Machine-learning estimates, not calculations

Task: estimate the ML-r2SCAN+rVV10 result for trigonal BeF<sub>2</sub>(01-11) on tetragonal InGaP<sub>2</sub>(100) [zincblende (110)].
Answer: separation work 0.51 J m⁻²

Q: What does ML-r2SCAN+rVV10 give for hexagonal Lu(10-11) on cubic Ca<sub>3</sub>SnO(110) (remark: this method failed a lab check: work of separation)?
A: The separation work is 1.14 J m⁻².

Q: What does ML-r2SCAN+rVV10 give for P6/mmm NbAu2(10-10) on P42/mnm MgF2(101) (remark: this method failed a lab check: work of separation)?
A: The separation work is 1.49 J m⁻².

Task: estimate the ML-r2SCAN+rVV10 result for tetragonal MoSi<sub>2</sub>(001) on tetragonal NdSF(001) (remark: this method failed a lab check: work of separation).
Answer: separation work 1.09 J m⁻²

Task: estimate the ML-r2SCAN+rVV10 result for cubic La(110) on tetragonal WSi<sub>2</sub>(101).
Answer: separation work 3.09 J m⁻²

Task: estimate the ML-r2SCAN+rVV10 result for hexagonal CuS(0001) on cubic TmIn<sub>3</sub>(110).
Answer: separation work 2.04 J m⁻²

Q: What does ML-r2SCAN+rVV10 give for orthorhombic SrSnO<sub>3</sub>(001) on orthorhombic Ag<sub>2</sub>SO<sub>4</sub>(011)?
A: The separation work is 1.33 J m⁻².

Task: estimate the ML-r2SCAN+rVV10 result for cubic Li(110) on orthorhombic CoGe<sub>2</sub>(111).
Answer: separation work 2.04 J m⁻²

Task: estimate the ML-r2SCAN+rVV10 result for Fd-3m ZnAl2O4(100) on P-3m1 SnSe2(0001).
Answer: separation work 0.3 J m⁻²

Q: What does ML-r2SCAN+rVV10 give for hexagonal Ti<sub>2</sub>InN(0001) on orthorhombic Hf<sub>3</sub>AlN(001)?
A: The separation work is 3.72 J m⁻².

Task: estimate the ML-r2SCAN+rVV10 result for the interface between Cu(111) and Y-terminated YB<sub>2</sub>(0001) (remark: this method has passed no lab check, and failed one on pairs that react).
Answer: ideal work of separation (W<sub>sep</sub>) 2.96 J m⁻²

Q: What does ML-r2SCAN+rVV10 give for tetragonal NbAs(101) on trigonal ZrS<sub>2</sub>(0001) (remark: this method failed a lab check: work of separation)?
A: The separation work is 0.55 J m⁻².

Q: What does ML-r2SCAN+rVV10 give for Pmmn Ag3Sn(100) on P312 SrGeTeO6(0001) (remark: this method failed a lab check: work of separation)?
A: The separation work is 0.59 J m⁻².

Q: What does ML-r2SCAN+rVV10 give for Pm-3m TmTl(111) on P-6m2 ZrTe(10-11)?
A: The separation work is 1.98 J m⁻².

Q: What does ML-r2SCAN+rVV10 give for Sr(111) on Re-ended ReB2(0001) (rhenium diboride structure) (remark: this method has passed no lab check, and failed one on pairs that react)?
A: The ideal work of separation (W<sub>sep</sub>) is 2.03 J m⁻².

Q: What does ML-r2SCAN+rVV10 give for hexagonal YGa<sub>2</sub>(11-20) on orthorhombic ZrSi<sub>2</sub>(010)?
A: The separation work is 2.84 J m⁻².

Q: What does ML-r2SCAN+rVV10 give for tetragonal W<sub>2</sub>B(001) on tetragonal Sr<sub>2</sub>ZnN<sub>2</sub>(001) (remark: this method failed a lab check: work of separation)?
A: The separation work is 2.29 J m⁻².

Task: estimate the ML-r2SCAN+rVV10 result for tetragonal Ba<sub>3</sub>In<sub>2</sub>O<sub>6</sub>(001) on cubic NiO(100).
Answer: separation work 1.19 J m⁻²

Q: What does ML-r2SCAN+rVV10 give for tetragonal CoPt(101) on cubic PtIn<sub>2</sub>(110)?
A: The separation work is 2.75 J m⁻².

Task: estimate the ML-r2SCAN+rVV10 result for orthorhombic Pt<sub>2</sub>Ge<sub>3</sub>(100) on cubic InSb(110) (remark: this method failed a lab check: work of separation).
Answer: separation work 1.34 J m⁻²

Q: What does ML-r2SCAN+rVV10 give for trigonal MgCl<sub>2</sub>(0001) on cubic K<sub>2</sub>S(111)?
A: The separation work is 0.14 J m⁻².

Task: estimate the ML-r2SCAN+rVV10 result for cubic SiGe(110) on monoclinic Ta<sub>2</sub>O<sub>5</sub>(110).
Answer: separation work 0.87 J m⁻²

Q: What does ML-r2SCAN+rVV10 give for P-6m2 ZrTe(10-10) on P21/c LaTaO4(100) (remark: this method failed a lab check: work of separation)?
A: The separation work is 0.48 J m⁻².

Q: What does ML-r2SCAN+rVV10 give for orthorhombic TaB(010) on cubic KCl(110) (remark: this method failed a lab check: work of separation)?
A: The separation work is 0.64 J m⁻².

Q: What does ML-r2SCAN+rVV10 give for cubic Pt(110) on hexagonal Nb<sub>2</sub>AlC(0001)?
A: The separation work is 6.16 J m⁻².

Q: What does ML-r2SCAN+rVV10 give for hexagonal Pd<sub>2</sub>Si(11-21) on hexagonal CuScO<sub>2</sub>(10-10) (remark: this method failed a lab check: work of separation)?
A: The separation work is 1.08 J m⁻².

Q: What does ML-r2SCAN+rVV10 give for hexagonal Be(10-10) on cubic Rh<sub>2</sub>P(110)?
A: The separation work is 3.39 J m⁻².

Task: estimate the ML-r2SCAN+rVV10 result for P63/mmc Ru(10-10) on Pm-3m ScPd3(110).
Answer: separation work 3.89 J m⁻²

Q: What does ML-r2SCAN+rVV10 give for hexagonal ZnS(0001)A [4H polytype] on rhombohedral BiI<sub>3</sub>(0001)?
A: The separation work is 0.55 J m⁻².

Task: estimate the ML-r2SCAN+rVV10 result for monoclinic Sr<sub>2</sub>Ru<sub>3</sub>O<sub>10</sub>(100) on tetragonal Sn(110).
Answer: separation work 1.48 J m⁻²

Q: What does ML-r2SCAN+rVV10 give for tetragonal CuAlSe<sub>2</sub>(110) on cubic ZnS(110)?
A: The separation work is 1.27 J m⁻².

Task: estimate the ML-r2SCAN+rVV10 result for Pna21 ZnCl2(100) on Pm-3m KMgF3(100).
Answer: separation work 0.46 J m⁻²